Crystal	Theory	Remark	Result
amorphous As52Y36La12 oxynitride with 14% N	an ML model of a learned potential	-	density 4.8 g/cm^3
Fm-3m NaF(100) on Pm-3m Cu3Au(111)	ML-r2SCAN+rVV10	this method failed a lab check	work of separation 0.5 J/m²